ML estimates for possibly hypothetical materials (not first-principles results).

Cs₂NdTbTe₄ in P3, (0001) surface
functional: ML-r2SCAN+rVV10
remark: 4f levels left out
ionization potential (IP): 1.73 eV

N₆Sc₂Zr₃ in Pca2₁, (110) surface
functional: ML-r2SCAN
ionization potential (IP): 4.44 eV